# Values estimated by a neural network (not first-principles results)

Zn2Ga2O5 [R3m]
functional: ML-r2SCAN
static dielectric constant: 12.5

Al8Cu3 [P63mc], (11-20) surface
functional: ML-BEEF-vdW, on RPBE's structures
adsorption energy of O by BEEF-vdW: -1.98 eV

Ir₃Pd/SiO₂
functional: ML-r2SCAN
remark: a learned potential made the glass
unrelaxed work of separation: 0.50 J/m²

Rb₂Fe₂Si₅Bi₄ [No. 1]
functional: ML-r2SCAN
predicted band gap: 0.00 eV

R3̄m Sb₂Te₃(0001) covered by P3̄m1 CaMg₂Sb₂(0001)
functional: ML-r2SCAN+rVV10
remark: this method failed a lab check
work of separation: 0.42 J/m²

La₂Sb contact on 4H-SiC(0001)
functional: ML-r2SCAN with HSE06 band edges
remark: this method failed a lab check
electron barrier: 1.00 eV

Pt₃Sn(111)–ilmenite-type ZnTiO₃(101̄4) interface
functional: ML-r2SCAN+rVV10 with HSE06 band edges
electron barrier: 1.74 eV

Ba₁₈Bi₄Sb₁₆S₁₅O₂₁ [No. 156]
functional: ML-r2SCAN+rVV10
formation energy: -1.92 eV/atom